{"compound": "C8H10K2O10", "space_group": "P21/c", "system": "O vacancy", "method": "ML-DD-RSH-CAM", "remark": "further charges may be stable", "trap level E_t − E_v (−1/0) [eV]": 7.47}
{"compound": "ThO₂", "space_group": "Pbca", "system": "Nb-for-Th substitution (Nb(Th))", "method": "ML-HSE06", "remark": "further charges may be stable", "trap level E_t − E_v (−1/0) [eV]": 4.52}
{"compound": "CsSc₇Zn₄S₁₅", "space_group": "Cc", "system": "antisite Zn on the Sc sublattice (Zn(Sc))", "method": "ML-HSE06", "remark": "further charges may be stable", "trap level E_t − E_v (−1/0) [eV]": 0.29}
{"compound": "Ba3MgNb2O9", "space_group": "P-3m1", "system": "Zr on Nb's site", "method": "ML-r2SCAN with HSE06 band edges", "remark": "further charges may be stable", "trap level E_t − E_v (−1/0) [eV]": 0.78}
{"compound": "Cs2LiAl3F12", "space_group": "R-3m", "system": "S on F's site", "method": "ML-r2SCAN with HSE06 band edges", "remark": "further charges may be stable", "trap level E_t − E_v (−1/0) [eV]": 5.20}
{"compound": "double perovskite Ca₂ScSbO₆", "system": "C-for-Sb substitution (C(Sb))", "method": "ML-r2SCAN with HSE06 band edges", "remark": "further charges may be stable", "trap level E_t − E_v (−1/0) [eV]": 1.75}
{"compound": "AcCl3", "space_group": "P63/m", "system": "Zr on Ac's site", "method": "ML-HSE06", "remark": "further charges may be stable", "trap level E_t − E_v (−1/0) [eV]": 5.08}
{"compound": "IrSb2", "space_group": "P21/c", "system": "C on Sb's site", "method": "ML-r2SCAN with HSE06 band edges", "remark": "further charges may be stable", "trap level E_t − E_v (−1/0) [eV]": 0.18}
{"compound": "BaMo₄O₈(AsO₄)₂", "space_group": "I-42m", "system": "K-for-Ba substitution (K(Ba))", "method": "ML-HSE06", "remark": "further charges may be stable", "trap level E_t − E_v (−1/0) [eV]": 1.00}
{"compound": "SnSb2O6", "space_group": "C2/c", "system": "Sn on Sb's site", "method": "ML-r2SCAN with HSE06 band edges", "remark": "further charges may be stable", "trap level E_t − E_v (−1/0) [eV]": 0.82}
{"compound": "Ca2GeO4", "space_group": "Pbam", "system": "C on O's site", "method": "ML-HSE06", "remark": "further charges may be stable", "trap level E_t − E_v (−1/0) [eV]": 3.00}
{"compound": "Cu₂CdHfS₄", "space_group": "I-4", "system": "Al-for-Cd substitution (Al(Cd))", "method": "ML-r2SCAN+rVV10 with HSE06 band edges", "remark": "further charges may be stable", "trap level E_t − E_v (−1/0) [eV]": 2.30}
{"compound": "Hf₃N₄", "space_group": "I-43d", "system": "Sc-for-Hf substitution (Sc(Hf))", "method": "ML-r2SCAN with HSE06 band edges", "remark": "further charges may be stable", "trap level E_t − E_v (−1/0) [eV]": 0.00}
{"compound": "Ag₂BeSiS₄", "space_group": "I-4", "system": "As-for-S substitution (As(S))", "method": "ML-r2SCAN with HSE06 band edges", "remark": "further charges may be stable", "trap level E_t − E_v (−1/0) [eV]": 1.56}
{"compound": "Mg₂VN₃", "space_group": "Cmc2₁", "system": "Li-for-Mg substitution (Li(Mg))", "method": "ML-DD-RSH-CAM", "remark": "further charges may be stable", "trap level E_t − E_v (−1/0) [eV]": 0.82}
{"compound": "YZnAsO", "space_group": "P4/nmm", "system": "F-for-O substitution (F(O))", "method": "ML-r2SCAN with HSE06 band edges", "remark": "further charges may be stable", "trap level E_t − E_v (−1/0) [eV]": 1.79}
{"compound": "Ba(AsF₆)₂", "space_group": "P1", "system": "O-for-As substitution (O(As))", "method": "ML-HSE06", "remark": "further charges may be stable", "trap level E_t − E_v (−1/0) [eV]": 4.11}
{"compound": "B₄H₅AgN₂", "space_group": "P2₁/c", "system": "H vacancy (V(H))", "method": "ML-r2SCAN+rVV10 with HSE06 band edges", "remark": "further charges may be stable", "trap level E_t − E_v (−1/0) [eV]": 2.99}
{"compound": "LiSi2As3", "space_group": "Cmc21", "system": "Li vacancy", "method": "ML-HSE06", "remark": "further charges may be stable", "trap level E_t − E_v (−1/0) [eV]": 0.09}
{"compound": "ZnSiAsP", "space_group": "I2₁2₁2₁", "system": "Se-for-Si substitution (Se(Si))", "method": "ML-r2SCAN with HSE06 band edges", "remark": "further charges may be stable", "trap level E_t − E_v (−1/0) [eV]": 1.70}
{"compound": "Zn₃TeSe₂", "space_group": "Cc", "system": "N-for-Te substitution (N(Te))", "method": "ML-r2SCAN+rVV10 with HSE06 band edges", "remark": "further charges may be stable", "trap level E_t − E_v (−1/0) [eV]": 0.04}
{"compound": "monoclinic Ba2CuInS4", "space_group": "No. 14", "system": "Ho on the Cu site", "method": "ML-r2SCAN+rVV10 with HSE06 band edges", "remark": "further charges may be stable; 4f levels left out", "trap level E_t − E_v (−1/0) [eV]": 2.30}
{"compound": "ZnP4", "space_group": "P41212", "system": "Ge on P's site", "method": "ML-HSE06", "remark": "further charges may be stable", "trap level E_t − E_v (−1/0) [eV]": 0.03}
{"compound": "YAuGeTe₃", "space_group": "P2₁/m", "system": "Ge vacancy (V(Ge))", "method": "ML-HSE06", "remark": "further charges may be stable", "trap level E_t − E_v (−1/0) [eV]": 0.00}